A fitted model's guesses for possibly hypothetical materials (not calculations).

[ML-r2SCAN+rVV10] tantalum(110) on a vanadium monoboride (111) substrate (remark: this method failed a lab check): work of separation = 5.34 J/m²
[ML-DFT (PBEsol)] Cu5Zn8 [I-43m]: bulk modulus = 130 GPa
[ML-HSE06 with spin–orbit coupling] interface of Al0.4375Ga0.5625P0.6875Sb0.3125 with aluminum antimonide (substrate: GaAs(001)) (remark: this method failed a lab check): electron barrier from the first layer into the second = -0.21 eV
[ML-r2SCAN meta-GGA] W with Pt in solid solution (400 K): free energy of segregation to grain boundaries = -1.75 eV
[ML-r2SCAN+rVV10 with HSE06 band edges] cubic neodymium monoselenide (100)/tetragonal copper gallium telluride (103) interface (remark: this method failed a lab check; 4f levels left out): electron barrier = 0.77 eV
[ML-r2SCAN on a learned potential's paths] Mg2TeSe [I-42d], Mg migration by the interstitial mechanism, charge: 1, path: the easiest: migration barrier = 0.62 eV
[ML-HSE06 with spin–orbit coupling] interface of AlAs1−xSbx (x = 0.375) with InxGa1−xP (x = 0.625) (substrate: AlSb(001)) (remark: this method failed a lab check): electron barrier from the first layer into the second = -0.49 eV
[an ML model of the study of adsorption in HSE06 (starting from r2SCAN+rVV10's structures)] HfZr2Sc21C31 (130) surface [P4/m]: adsorption energy of O by HSE06 = -2.43 eV